Estimated by a model fitted to DFT

1. alpha-quartz SiO2 (P3221), Sr in place of one Si atom beside C substituting for O: ML-predicted HSE06 energy lowering upon pairing, C_O(0) + Sr_Si(0) → C_O–Sr_Si(0) 4.94 eV
2. ZB GaAs, substitutional Se on the As site and the C-on-Ga substitution side by side: estimated HSE06 binding energy (positive if they attract) (C_Ga(+1) + Se_As(+1) → C_Ga–Se_As(+2)) -0.41 eV
3. 2H-WS2 (P63/mmc), Nb_W-Sn_W pair: surrogate HSE06 binding energy evaluated at the conduction band's bottom -1.07 eV
4. ZnSe (F-43m), interstitially diffusing C in charge state -1, zinc-blende: ML-estimated r2SCAN energy barrier for diffusion (excluding formation) 0.87 eV
5. rhombohedral LaAlO3, first-neighbour pair formed by the In-on-La substitution and interstitial Na: ML-estimated HSE06 equilibrium binding energy at the conduction band's bottom 0.31 eV
6. InP, diffusing Hf interstitials in charge state 0, zinc-blende: ML-r2SCAN migration energy 1.33 eV
7. monoclinic ZrO2, Ge at a Zr site paired with Se in place of one O atom: ML-predicted HSE06 (remark: shallow levels aren't counted) 0/-2 level below the conduction band minimum 1.2 eV
8. wurtzite GaN, complex of substitutional Re on the Ga site and Zr occupying one Ga site at nearest-neighbour separation: surrogate HSE06 binding energy of the pair in charge state +2 -0.21 eV
9. monoclinic Ga2O3, P_Ga substitutional defect paired with a single Mn atom replacing Ga at nearest-neighbour distance: estimated HSE06 (remark: shallow levels aren't counted) +2/+1 thermodynamic level (from VBM) 1.97 eV
10. zincite (ZnO), extra Na atom between lattice sites immediately neighbouring substitutional N on the O site: ML-estimated HSE06 energy lowering upon pairing, N_O(+3) + Na_i(+1) → N_O–Na_i(+4) -1.15 eV
11. GaInO4Zn (#10), strontium on the zinc site neighboring vanadium in an interstitial position, an ordered alloy: estimated DFT-HSE06 (remark: shallow levels aren't counted) (+2/+1) charge transition level above the VBM 2.44 eV
12. diamond cubic Si, nearest-neighbor pair of a H_Si substitution and an aluminum atom occupying a silicon site: ML-predicted HSE06 (remark: shallow levels aren't counted) depth of the 0/-1 level below the CBM 1.1 eV
13. 4H-SiC, Au on Si's site next to La on Si's site: ML-estimated HSE06 binding energy (positive if they attract) (Fermi level at the conduction band's bottom) -0.64 eV
14. polar orthorhombic HfO2 (Pca21), interstitial K next to interstitial O: estimated HSE06 (remark: shallow levels aren't counted) (+2/+1) level measured from the valence band maximum 0.59 eV
15. α-Al2O3, nearest-neighbour pair of the Si-on-Al substitution and a single Be atom replacing Al: estimated HSE06 energy released by the reaction Be_Al(-1) + Si_Al(-1) → Be_Al–Si_Al(-2) 0.02 eV
16. molybdenite (MoS2) (P63/mmc), substitutional Ta on the Mo site next to Sn at a site normally held by Mo: ML-estimated HSE06 (remark: shallow levels aren't counted) E_C − ε(-1/-2) 0.83 eV